Pnma SrGd2O4(001) on R-3m CdCN2(01-12) by ML-r2SCAN+rVV10 with HSE06 band edges (remark: 4f levels left out) → VBO (SrGd₂O₄ relative to CdCN₂) -0.82 eV
Fm-3m CaSe(100) on Fm-3m K2Se(111) by ML-r2SCAN+rVV10 with HSE06 band edges → VBO (CaSe relative to K₂Se) 0.02 eV